# Surrogate-model predictions for materials that may not exist (not simulated directly)

When Hf in Cu at 700 K is calculated with ML-r2SCAN, the intergranular segregation free energy is -0.8 eV.